crystal, symmetry, system, functional, electron affinity [eV]
MgAlCrO4 spinel, Imma, "(001) facet, from the bulk band edges", ML-HSE, 2.51
Zn2Al3Sb3Te2, Cmc21, "(131) surface, from the bulk band edges", ML-HSE, 3.31
monoclinic Li2Cu2TeO6, C2/m, "(010) facet, from the bulk band edges", ML-r²SCAN, 4.44
Ca2CuO2Cl, R-3m, "(0001) surface, from the bulk band edges", ML-r²SCAN, 2.87
Rb2TlCo2F7, Imm2, "(112) surface, from the bulk band edges", ML-HSE, 1.44
tetragonal LaAgOTe, P4/nmm, "(001) facet, from the bulk band edges", ML-HSE, 2.86
orthorhombic BaS3, P2_12_12, "(111) facet, from the bulk band edges", ML-r2SCAN+rVV10, 3.43
Ba4As2SiSe11, Pmmn, "(100) surface, from the bulk band edges", ML-HSE, 3.71
monoclinic MgZn2Te3, Cc, "(010) facet, from the bulk band edges", ML-HSE, 3.24
triclinic AgBSe2, P-1, "(001) facet, from the bulk band edges", ML-HSE, 4.04
CsNTe2O4F2, P21/c, "(010) surface, from the bulk band edges", ML-r²SCAN, 3.04
cubic Ba3Cd5In2O11, F-43m, "(100) facet, from the bulk band edges", ML-r²SCAN, 3.13